ML-r2SCAN meta-GGA gives Ge(001) covered by RhTe an areal energy density of the interface of 0.34 J/m2.
ML-r2SCAN meta-GGA predicts that Zr on Ga2AsP(001) has an areal energy density of the interface of -1.97 J/m2.